Predictions of a model fitted to DFT for known or invented materials (not calculations)

ML-HSE06+SOC run on Zn0.6875Cd0.3125S0.125Se0.875/GaAs heterostructure on In0.25Al0.75As(001) (remark: this method failed a lab check) finished: valence band lineup (Zn0.6875Cd0.3125S0.125Se0.875 measured from GaAs) = -0.98 eV